Source of all values: a machine-learned model estimating the named method's output, not calculations or measurements. Some random noise has been added.

Evaluating the pair binding energy for neutral defects (energy cost of separating the pair) for Ag incorporated on the Si sublattice paired with Pd incorporated on the Si sublattice (Ag(Si)–Pd(Si)) in zinc-blende Si0.5Ge0.5 (modeled as an ordered alloy) with estimated HSE gives 0.6 eV.
Next is Cr on a lattice site complexed with the W interstitial in Si (elemental silicon), where estimated HSE puts the complex binding energy for neutral defects (positive if bound) at 2.8 eV.
What does estimated HSE give for the binding energy of the complex (isolated defects minus complex) for neutral pair from neutral constituents of the Sn_Ge–Li_Ge complex in diamond-cubic Ge? 0.5 eV.
Going by estimated HSE, the association energy (neutral pair from neutral constituents, energy released on pairing) for the Cr–B complex (CrGe–BSi) in zinc-blende SiGe (an ordered alloy) should be 0.51 eV.
Method: estimated HSE; property: capture energy (drop in energy on adding one neutral interstitial to the neutral cluster); structure: an interstitial chromium atom held at the vacancy-centred P3V cluster in diamond cubic Si (Fd-3m); value: 2.9 eV.
Our estimated HSE estimate of the stepwise interstitial binding energy for one niobium atom in an interstitial position attached to a vacancy decorated with one Al on adjacent substitutional sites in diamond cubic Si (Fd-3m) (remark: all defects neutral) is 2.0 eV.
We report the estimated HSE capture energy (drop in energy on adding one neutral interstitial to the neutral cluster) for interstitial copper trapped by a single C2V defect in α-germanium as 3.4 eV.
